Values estimated by a neural network (not first-principles results).

| Compound | Method | Remark | εs |
|---|---|---|---|
| glassy zinc tungsten indium gallium oxide (Zn0.6W0.27In0.08Ga0.05O1.605) | ML-DFT (r2SCAN) | a learned potential made the glass | 12.9 |